Machine-learning estimates (not simulated directly)

1. C$_8$Cs$_2$HfN$_9$NaSr$_2$ [C2/m, monoclinic]: ML-r²SCAN predicted smallest valence-to-conduction band separation at the same k-point 3.25 eV
2. Sn2TeSb [P-4m2]: ML-r2SCAN+rVV10 DOS at E$_F$ 0.455 per eV per atom
3. F$_{11}$Fe$_2$K$_3$Li$_2$ [Pbcn, orthorhombic]: ML-r2SCAN+U largest atomic magnetic moment 4.1 Bohr magnetons
4. GaMn$_6$Ti [Amm2, orthorhombic]: ML-r²SCAN Young modulus 132 GPa
5. As$_6$Ca$_5$O$_{12}$ [P2/c, monoclinic]: ML-r²SCAN bulk modulus (K) 48 GPa
6. CrN$_2$Zn [P6$_3$/mmc, hexagonal]: ML-r²SCAN absorption cross section per unit volume of a small sphere in water from 700 to 1350 nm 3.32 μm²/μm³
7. C$_{48}$HfMg$_{31}$ [Cm, monoclinic]: ML-r²SCAN magnetic moment per atom 0.000 μB/atom
8. KPrTe$_2$(10$\bar{1}$4) grown on MgO$_2$H$_2$(0001): ML-r2SCAN+rVV10 interface dipole potential step ΔV 1.40 eV